Compound, Symmetry, System, Method, Result
Cu₂SiO₄, "R3̄, no. 148", "Si–Cu antisite pair, charge: 0", ML-DFT (r2SCAN), formation energy of a close antisite pair 3.93 eV
ordered Al₀.₈₇₅Ga₀.₁₂₅SbO₄, "P2₁, no. 4", (001) surface, ML-DFT (r2SCAN), IP 7.42 eV
ScLaSb₆S₁₂, "C2/m, no. 12", -, ML-DFT (r2SCAN), bulk modulus 25.4 GPa
Cr₂CaO₄, "Ima2, no. 46", -, ML-hybrid DFT (HSE06), high-frequency dielectric constant 4.22